A fitted model's guesses for possibly hypothetical materials (not simulated directly).

(001)-oriented Sn$_2$GeBi$_3$B$_3$S$_{12}$ surface in P$\bar{1}$, No. 2, from the bulk band edges by ML-HSE06 hybrid DFT => ionization potential 5.76 eV
Ti$_2$O$_3$(SO$_4$) in I4/mcm, No. 140, (100) face, from the bulk band edges by ML-r2SCAN+rVV10 => ionization potential 8.22 eV
(001)-oriented ZnSiAs$_2$ surface in I$\bar{4}$2d, No. 122, from the bulk band edges by ML-HSE06 hybrid DFT => ionization potential 5.63 eV
Ta12WO33 in C2, (201) surface, from the bulk band edges by ML-r2SCAN meta-GGA => ionization potential 7.65 eV